Neither calculated nor measured, every value below is a machine-learned model's estimate of what the named method would find. Some random noise has been added.

For the nearest-neighbour configuration of the Zn_Si substitutional defect and the Na interstitial in Si (Fd-3m), the surrogate HSE06 binding energy (drop in energy from two distant neutral defects to one neutral pair) is 1.74 eV.
In this work, the interfacial segregation energy (energy at the preferred interface site, taking the semiconductor interior as zero) for a substitutional Te atom at an interface site in the Ag/Ge(110) stack (remark: an idealized interface) at the surrogate r2SCAN level is -2.29 eV.
Entry for bulk 2H-WSe2 containing an extra H atom between lattice sites and N on the Se sublattice as nearest neighbours: surrogate HSE06 neutral-pair binding energy (positive when the pair is more stable than its separate neutral parts) = 2.5 eV.
Method: surrogate HSE06; property: incremental interstitial binding energy; structure: the vanadium interstitial bound to a cluster of four Si substituted next to a vacancy in germanium (remark: all defects neutral); value: 4.23 eV.
The surrogate r2SCAN+rVV10 prediction for the separation energy per unit area (after relaxation, impurity kept on the side that minimizes the energy) of Cr(110) in contact with FeB-type TiB(101) across an interface containing 13.0 Cl atoms per square nanometre (remark: this method has passed no lab check, and failed one on pairs that react) is about 1.92 J/m2.
With exchange and correlation described by surrogate HSE06, the pairing energy (isolated neutral defects minus neutral pair, positive if bound) for an interstitial Nb atom paired with Te substituting for O at nearest-neighbour distance in rutile GeO2 is -0.4 eV.
Applied to Ru(0001) bonded to BaSO4(100) (baryte structure) with N impurities at 1.1e15 cm⁻² in between (remark: not checked against measurements), surrogate r2SCAN gives the relaxed work of separation (cost per unit area of detaching the film, with the impurity on the more favourable face) as 0.2 J/m².
Estimated work of separation (relaxed separated slabs minus the joined interface, per unit area, with the impurity on its preferred side) for Ni(111) in contact with rhombohedral trifluoride-type AlF3(11-20) across an interface containing S at a coverage of 0.50 ML (remark: this method failed a lab check: a work of adhesion's change between two substrates) (surrogate r2SCAN+rVV10): 0.3 J/m².
